ErPt3/GaN(10-10) | ML-r2SCAN meta-GGA | specific interface energy γi: 1.1 J/m^2
monolayer GeS on TaS2 | ML-r2SCAN+rVV10 | ideal work of separation (unrelaxed): 0.4 J/m^2
monoclinic MoO2(10-1) on ZnIn2Se4(001), lattice match 2 | ML-r2SCAN+rVV10 (remark: this method failed a lab check) | ideal work of separation (W_sep): 0.6 J/m^2
Mg23Sb2As15S8 (P1) | ML-HSEsol | predicted energy gap: 0.7 eV
Ca1 O7 Si2 Ti1 (C2) | ML-r2SCAN meta-GGA (remark: without LO-TO splitting) | highest Γ-point phonon frequency: 1047 cm⁻¹
As3 Cd3 La1(100) (Pnma) | ML-r2SCAN+rVV10 | E_vac − E_VBM: 4.6 eV
Co1 Ge1 Mn1 Nb1 (F-43m) | ML-r2SCAN meta-GGA | predicted energy gap: 0.0 eV
Mg1 O6 Pd1 S1(0001) (P-31c) | ML-r2SCAN meta-GGA | E_vac − E_VBM: 8.3 eV